{"compound": "rhombohedral AuBa2N", "space_group": "R-3m", "method": "ML-r2SCAN", "distance to the next valence band [eV]": 0.106}
{"compound": "orthorhombic Mn2CaO3", "space_group": "Pnma", "method": "ML-r2SCAN+rVV10", "distance to the next valence band [eV]": 0.004}
{"compound": "SrCaMg2F8", "space_group": "I-4", "method": "ML-r2SCAN", "distance to the next valence band [eV]": 0.002}
{"compound": "triclinic K4H5AsO16Se3", "space_group": "P1", "method": "ML-r2SCAN", "distance to the next valence band [eV]": 0.006}
{"compound": "monoclinic Nb2TiLuO8", "space_group": "P2/c", "method": "ML-r2SCAN", "distance to the next valence band [eV]": 0.007}
{"compound": "CsKAgBr3", "space_group": "P21/m", "method": "ML-r2SCAN+rVV10", "distance to the next valence band [eV]": 0.004}
{"compound": "triclinic NH4SmHP3O10", "space_group": "P-1", "method": "ML-r2SCAN+rVV10", "distance to the next valence band [eV]": 0.011}
{"compound": "C12H9F6N4P", "space_group": "P21", "method": "ML-r2SCAN+rVV10", "distance to the next valence band [eV]": 0.002}
{"compound": "rhombohedral ErKO2", "space_group": "R-3m", "method": "ML-r2SCAN", "distance to the next valence band [eV]": 0.003}
{"compound": "triclinic TcNaRbS3", "space_group": "P-1", "method": "ML-r2SCAN", "distance to the next valence band [eV]": 0.069}
{"compound": "orthorhombic ScAuGeS3", "space_group": "Cmcm", "method": "ML-r2SCAN", "distance to the next valence band [eV]": 0.365}
{"compound": "triclinic Al7BiTe16O44", "space_group": "P1", "method": "ML-r2SCAN", "distance to the next valence band [eV]": 0.066}
{"compound": "K2NiP4O12", "space_group": "Cc", "method": "ML-r2SCAN", "distance to the next valence band [eV]": 0.002}
{"compound": "monoclinic AcGdRb2O4", "space_group": "P2/m", "method": "ML-r2SCAN", "distance to the next valence band [eV]": 0.051}
{"compound": "monoclinic Ti3Bi3ScO12", "space_group": "Pc", "method": "ML-r2SCAN", "distance to the next valence band [eV]": 0.003}
{"compound": "tetragonal Cs2TeO2Br4", "space_group": "I4/mmm", "method": "ML-r2SCAN+rVV10", "distance to the next valence band [eV]": 0.209}
{"compound": "monoclinic C4H10Sb2O10Cd", "space_group": "C2/c", "method": "ML-r2SCAN+rVV10", "distance to the next valence band [eV]": 0.002}
{"compound": "trigonal InSrCsF6", "space_group": "P312", "method": "ML-r2SCAN+rVV10", "distance to the next valence band [eV]": 0.008}
{"compound": "HfCr2O8", "space_group": "P-3m1", "method": "ML-r2SCAN+rVV10", "distance to the next valence band [eV]": 0.002}
{"compound": "YScP2Se2", "space_group": "R-3m", "method": "ML-r2SCAN", "distance to the next valence band [eV]": 0.301}
{"compound": "monoclinic rubidium trichlorostannate (RbSnCl3)", "space_group": "P21", "method": "ML-r2SCAN+rVV10", "distance to the next valence band [eV]": 0.170}
{"compound": "orthorhombic GaTlPa2H2S6", "space_group": "Pmm2", "method": "ML-r2SCAN+rVV10", "distance to the next valence band [eV]": 0.238}
{"compound": "trigonal Ba6N3I2Cl", "space_group": "P-3m1", "method": "ML-r2SCAN+rVV10", "distance to the next valence band [eV]": 0.002}
{"compound": "monoclinic CaCdO4", "space_group": "P21/c", "method": "ML-r2SCAN", "distance to the next valence band [eV]": 0.021}
{"compound": "K3InU2O9", "space_group": "P-3m1", "method": "ML-r2SCAN", "distance to the next valence band [eV]": 0.000}
{"compound": "triclinic C16H22Cl6F2N2Sn", "space_group": "P-1", "method": "ML-r2SCAN+rVV10", "distance to the next valence band [eV]": 0.025}
{"compound": "LiH2V3O9", "space_group": "P21/c", "method": "ML-r2SCAN", "distance to the next valence band [eV]": 0.000}
{"compound": "monoclinic PtDy2MgO6", "space_group": "P21/c", "method": "ML-r2SCAN", "distance to the next valence band [eV]": 0.007}
{"compound": "monoclinic C12H13N5O5", "space_group": "P21", "method": "ML-r2SCAN", "distance to the next valence band [eV]": 0.001}
{"compound": "monoclinic barium selenate (BaSeO4)", "space_group": "C2", "method": "ML-r2SCAN", "distance to the next valence band [eV]": 0.027}
{"compound": "trigonal sodium bismuth disulfide (NaBiS2)", "space_group": "P312", "method": "ML-r2SCAN", "distance to the next valence band [eV]": 0.509}
{"compound": "ZnPtO3", "space_group": "Cmcm", "method": "ML-r2SCAN", "distance to the next valence band [eV]": 0.206}